{"compound": "Ti3C2Bi2", "space_group": "R-3m", "method": "ML-r2SCAN", "estimated band gap [eV]": 0.00}
{"compound": "amorphous Si0.61Al0.31Y0.08O0.92N0.59", "method": "ML-r2SCAN+rVV10", "remark": "a learned potential made the glass", "formation energy [eV/atom]": -2.31}
{"compound": "Ti5Ta2Al2", "space_group": "C2/m, #12", "method": "ML-r2SCAN", "estimated band gap [eV]": 0.00}
{"compound": "amorphous SiO2–SrO–Y2O3–Ta2O5 (65.3 mol% SiO2, 29.5 mol% SrO, 3.2 mol% Y2O3, 2.1 mol% Ta2O5)", "method": "ML-r2SCAN", "remark": "a learned potential made the glass", "estimated gap with tail states [eV]": 4.37}